compound  method  remark  effective metal work function [eV]
a-Al₂O₃/Zn₃Ni interface, interfacial oxygen 2 nm⁻²  ML-DFT-r2SCAN  a learned potential made the glass; this method failed a lab check  4.38
a-Al₂O₃/Ag₃Ru interface  ML-DFT-r2SCAN  a learned potential made the glass; this method failed a lab check  4.20
AuLu on amorphous ZrO2  ML-DFT-r2SCAN  a learned potential made the glass; this method failed a lab check  3.59
a-Al₂O₃/crystalline Ta₃AlC₄ interface  ML-DFT-r2SCAN  a learned potential made the glass; this method failed a lab check  3.79
Ir3Sb on amorphous ZrO2  ML-DFT-r2SCAN  a learned potential made the glass; this method failed a lab check  4.75
crystalline NbWC2 on amorphous Al2O3  ML-DFT-r2SCAN  a learned potential made the glass; this method failed a lab check  4.07
a-ZrO₂/Ni₃Ir interface, interfacial oxygen 7 nm⁻²  ML-DFT-r2SCAN  a learned potential made the glass; this method failed a lab check  5.44
Ba3Lu on amorphous ZrO2  ML-DFT-r2SCAN  a learned potential made the glass; this method failed a lab check  3.55
crystalline SrN on amorphous Al2O3  ML-DFT-r2SCAN  a learned potential made the glass; this method failed a lab check  3.37
a-SiO₂/Sn₃Sc interface  ML-DFT-r2SCAN  a learned potential made the glass; this method failed a lab check  3.99
BaSi3 on amorphous HfO2  ML-DFT-r2SCAN  a learned potential made the glass; this method failed a lab check  3.31
Au3Mo on amorphous Al2O3  ML-DFT-r2SCAN  a learned potential made the glass; this method failed a lab check  4.75
a-HfSiO₄/AuBa interface  ML-DFT-r2SCAN  a learned potential made the glass; this method failed a lab check  3.64
crystalline Ru3TaC4 on amorphous HfO2 with 2 O/nm² between them  ML-DFT-r2SCAN  a learned potential made the glass; this method failed a lab check  4.39
MnHf on amorphous ZrO2  ML-DFT-r2SCAN  a learned potential made the glass; this method failed a lab check  3.73
a-ZrO₂/Co₃Ir interface, interfacial oxygen 2 nm⁻²  ML-DFT-r2SCAN  a learned potential made the glass; this method failed a lab check  4.73